Estimated by a model fitted to DFT

Within ML-r²SCAN+rVV10, Ba3P2O8(0001) with a Pt(100) overlayer (remark: this method failed a lab check: work of separation) is found to have a separation work of 0.53 J/m².
Sc(0001) on WSi-ended W5Si3(110) (W5Si3 structure) was studied in ML-r²SCAN+rVV10 (remark: this method has passed no lab check, and failed one on pairs that react), where its ideal work of separation (W_sep) equals 3.98 J/m².